Surrogate-model predictions

With ML-estimated r²SCAN+rVV10, we obtain for P6₃/mmc PdTe (0001)/Fd3̄m LaRu₂ (111) a work of interfacial separation of 3.08 J/m^2.